Surrogate-model predictions

Crystal & Theory & Remark & Work per unit area to separate the interface into two free surfaces [J/m²] \\
\hline
Fm-3m Pd(111)/P-42$_{1}$m BaS$_{3}$(100) interface & ML-predicted r²SCAN+rVV10 & this method failed a lab check: work of separation & 1.61 \\
Pbcn W$_{2}$C(010)/P4$_{2}$/mnm Ti$_{2}$N(111) interface & ML-predicted r²SCAN+rVV10 & - & 4.91 \\